All results below come from a machine-learned surrogate that estimates what the named method would give; none is a calculation or measurement. Some random noise has been added.

The short answer is that the ML-estimated DFT-HSE06 binding energy for neutral pair from neutral constituents (isolated defects minus complex) for the complex formed by an Al dopant on a Ge site and a Bi dopant on a Si site (AlGe–BiSi) in zinc-blende GeSi (F-43m, ordered alloy phase) is 1.70 eV.
The ML-estimated DFT-HSE06 number for the binding energy of the complex (neutral defects, energy released on pairing) of a pair made of zinc in an interstitial position and vanadium in an interstitial position in zircon (O4SiZr) is about -0.46 eV.
Q: What is the ML-estimated DFT-HSE06 binding energy (positive if they attract) (between neutral defects) for a Cu interstitial defect paired with a N-for-P substitution (Cu_i–N_P) in zinc-blende InP? A: 0.4 eV.
Method: ML-estimated r2SCAN+rVV10; property: work of separation after relaxation; structure: Al(111)/rhombohedral trifluoride-structured AlF3(01-12) with 4.9e14 atoms/cm² of boron between film and substrate (remark: this method failed a lab check: a work of adhesion's change between two substrates); value: 0.6 J m⁻².
Property: pairing energy (neutral pair from neutral constituents, positive means attraction); system: Ta_Ti-W_i in anatase O2Ti; ML-estimated DFT-HSE06 value: -0.5 eV.
Our ML-estimated DFT-r2SCAN estimate of the bulk-to-interface segregation energy for titanium at an interstitial site at the interface of SiGe(100) with an overlayer of PdTe (relaxed from COD 1538227) (remark: an idealized interface) is -2.4 eV.
